Estimates for ideal, clean interfaces

Be(0001) on ZrSiO4(100) (zircon structure) by ML-estimated r2SCAN+rVV10 (remark: this method failed a lab check: a work of adhesion's change between two substrates) -> work of separation 0.82 J/m²